ML-r2SCAN+rVV10 gives amorphous Fe81B19 oxide (remark: a learned potential made the glass) a mean coordination of the cations of 4.6.